Surrogate-model predictions

P6222 TaGe2(10-10) on I41/a CaWO4(112) | surrogate r2SCAN+rVV10 (remark: this method failed a lab check: work of separation) | work of separation 1.13 J/m²